SrMn2Sb2 (103) surface (I4/mmm) | ML-r2SCAN+rVV10 | ionisation energy: 4.0 eV
Ba16ZrSn7O32 (11-2) surface (C2/m) | ML-DFT (r2SCAN) | ionisation energy: 4.1 eV
BaSe (barium monoselenide) (Fm-3m), (100) facet | ML-DFT (r2SCAN) | ionisation energy: 4.5 eV
PbSn3(PO4)4 (P21), (10-1) surface | ML-DFT (r2SCAN) | ionisation energy: 7.1 eV
ordered In0.25Ga0.75P (010) surface (Pmn21) | ML-DFT (r2SCAN) | ionisation energy: 5.4 eV
BaZnOTe (10-12) surface (P3m1) | ML-DFT (r2SCAN) | ionisation energy: 4.4 eV
CdGa2S4 (I-4), (110) surface | ML-r2SCAN+rVV10 | ionisation energy: 6.5 eV
BeHf2O5 (10-14) surface (R3) | ML-DFT (r2SCAN) | ionisation energy: 6.7 eV
SrCdSbCl (102) surface (P4/nmm) | ML-DFT (r2SCAN) | ionisation energy: 3.8 eV
NaNb3Mo2O14 (0001) surface (R-3m) | ML-DFT (r2SCAN) | ionisation energy: 7.8 eV
La4N2SeS2 (001) surface (C2/m) | ML-r2SCAN+rVV10 | ionisation energy: 5.4 eV
PbY2Te4 (100) surface (I-42d) | ML-r2SCAN+rVV10 | ionisation energy: 5.1 eV
SiS2 (silicon(IV) sulfide) (P42/nmc), (103) facet | ML-DFT (r2SCAN) | ionisation energy: 6.2 eV
Ga4O5 (Pc), (010) surface | ML-DFT (r2SCAN) | ionisation energy: 6.1 eV
LiAlSi2O6 (C2/c), (110) surface | ML-DFT (r2SCAN) | ionisation energy: 7.9 eV
ordered Cd0.5Mg0.5S (100) surface (Pna21) | ML-DFT-PBEsol | ionisation energy: 6.5 eV
RbLiU2S5 (100) surface (I4/mcm) | ML-DFT (r2SCAN) | ionisation energy: 4.5 eV
NdYN2 (100) surface (Pna21) | ML-DFT (r2SCAN) (remark: 4f levels left out) | ionisation energy: 2.6 eV
ScBO3 (scandium orthoborate) (R-3c), (10-14) facet | ML-r2SCAN+U | ionisation energy: 7.2 eV
LiAsTeO6 (110) surface (P42nm) | ML-DFT (r2SCAN) | ionisation energy: 8.1 eV
TlNbO2Br2 (001) surface (Amm2) | ML-DFT (r2SCAN) | ionisation energy: 6.6 eV
NaLaScNbO6 (001) surface (C2/m) | ML-r2SCAN+rVV10 | ionisation energy: 5.4 eV
In2(CO3)3 (110) surface (P42/mmc) | ML-r2SCAN+rVV10 | ionisation energy: 7.6 eV
K4CdBi2 (10-11) surface (R-3m) | ML-DFT (r2SCAN) | ionisation energy: 2.7 eV